# ML estimates for materials that may not exist

Calculations on a-Al$_{2}$O$_{3}$ covered by crystalline MoNb with ML-r²SCAN (remark: a learned potential made the glass) yield a unrelaxed work of separation of 2.50 J/m².
Calculations on crystalline Pt3YN4 on amorphous Al2O3 with ML-r²SCAN (remark: a learned potential made the glass) yield a unrelaxed work of separation of 1.67 J/m².
Calculations on a-ZrO$_{2}$ covered by crystalline GaTa, with 2 O/nm² at the interface with ML-r²SCAN (remark: a learned potential made the glass) yield a unrelaxed work of separation of 3.16 J/m².
Calculations on a-Al$_{2}$O$_{3}$ covered by crystalline Hf$_{3}$Ta with ML-r²SCAN (remark: a learned potential made the glass) yield a unrelaxed work of separation of 4.10 J/m².